# Neural-network predictions (not first-principles results)

B10Fe40Nb18Ni32 glass | ML-r2SCAN meta-GGA (remark: a learned potential made the glass) | ρ: 8.16 g/cm^3